Neural-network predictions (not first-principles results):

Task: estimate the ML-r2SCAN+rVV10 result for Ca3O13Sr2V3 (P-1).
Answer: hole mass 11.1 m_e

Q: What does ML-r2SCAN meta-GGA give for the (01-13) surface plane of B18CoW5 (P3m1)?
A: The work function is 4.94 eV.

Task: estimate the ML-r2SCAN meta-GGA result for non-crystalline Si33.5Y4.6O38.4N23.6 (remark: a learned potential made the glass).
Answer: formation energy -2.21 eV/atom

Task: estimate the ML-r2SCAN with HSE06 band edges result for O on Co's site in TaVCo2Sn2 (Pm) (remark: further charges may be stable).
Answer: transition level above valence band (0/-1) 1.09 eV

Q: What does ML-r2SCAN meta-GGA give for Cr2CdSe3S (I-4)?
A: The formation energy is -0.76 eV/atom.

Task: estimate the ML-r2SCAN meta-GGA result for Cr3Si in contact with InP(100).
Answer: interface energy 1.56 J/m²

Task: estimate the ML-HSE06 with spin–orbit coupling result for the junction between In0.125Al0.375Ga0.5As0.1875Sb0.8125 and GaSb, (001) orientation, at the in-plane lattice constant of InAs (remark: this method failed a lab check).
Answer: hole barrier from the first layer into the second -0.24 eV

Q: What does ML-HSE06 hybrid DFT give for the point defect Nb_Zr in Ca3O7Zr2 (I4/mmm) (remark: further charges may be stable)?
A: The transition level above valence band (+1/0) is 3.93 eV.

Q: What does ML-r2SCAN meta-GGA give for Fe2HoSc6Y (P4/m)?
A: The plasma frequency is 1.84 eV.

Q: What does ML-r2SCAN+rVV10 give for ordered CsTe0.5S1.5 (P21/c)?
A: The formation energy is -0.92 eV/atom.

Task: estimate the ML-r2SCAN+rVV10 result for Au3O4Pd (C2/m).
Answer: shear modulus 28.0 GPa

Q: What does ML-r2SCAN meta-GGA give for non-crystalline Sr27.8Ga18.5O49.9N3.8 (remark: a learned potential made the glass)?
A: The formation energy is -2.58 eV/atom.

Task: estimate the ML-r2SCAN meta-GGA result for the (4 0 -1) surface plane of KLa5S8 (C2/m).
Answer: surface energy 0.47 J/m2

Task: estimate the ML-r2SCAN+U result for S33W13 (P1).
Answer: predicted band gap 1.22 eV

Task: estimate the ML-r2SCAN meta-GGA result for BaO8P2Pt (P-3).
Answer: mean electron effective mass 8.4 m_e

Task: estimate the ML-r2SCAN+U+rVV10 result for Mg4SrScRuMoO12 (Pmmn).
Answer: predicted band gap 1.20 eV